| compound | theory | remark | n-type barrier height [eV] |
|---|---|---|---|
| P-3m1 Ti2O(0001) on Pnma GeSe(100) | ML-r2SCAN+rVV10 with HSE06 band edges | this method failed a lab check | 0.24 |